# A fitted model's guesses for materials that may not exist

Calculations on a-W0.54Zr0.35Si0.11O2.54 with ML-r²SCAN with HSE06's shift (remark: a learned potential made the glass; this method failed a lab check) yield a predicted Tauc gap energy E_T of 4.24 eV.
Calculations on a-Si0.72W0.23Ge0.05O2.23 with ML-r²SCAN with HSE06's shift (remark: a learned potential made the glass; this method failed a lab check) yield a predicted Tauc gap energy E_T of 4.65 eV.
Calculations on amorphous zirconium yttrium oxynitride (Y/(Zr+Y) = 0.21, N/(N+O) = 0.5) with ML-r²SCAN with HSE06's shift (remark: a learned potential made the glass; this method failed a lab check) yield a predicted Tauc gap energy E_T of 3.02 eV.
Calculations on amorphous Ti34Zn30Si23Al13 oxide with ML-r²SCAN with HSE06's shift (remark: a learned potential made the glass; this method failed a lab check) yield a predicted Tauc gap energy E_T of 4.38 eV.
Calculations on a-Si0.6Ti0.32B0.08O1.96 with ML-r²SCAN with HSE06's shift (remark: a learned potential made the glass; this method failed a lab check) yield a predicted Tauc gap energy E_T of 4.77 eV.
Calculations on a-Ta0.34Ag0.09Se0.57 with ML-r²SCAN with HSE06's shift (remark: a learned potential made the glass; this method failed a lab check) yield a predicted Tauc gap energy E_T of 1.96 eV.
Calculations on a-Zr0.91Al0.06Te0.03O1.97 with ML-r²SCAN with HSE06's shift (remark: a learned potential made the glass; this method failed a lab check) yield a predicted Tauc gap energy E_T of 4.88 eV.
With ML-r²SCAN with HSE06's shift, we obtain for a-Ta0.64Hf0.23Sr0.1Sc0.03O2.21 (remark: a learned potential made the glass; this method failed a lab check) a predicted Tauc gap energy E_T of 4.81 eV.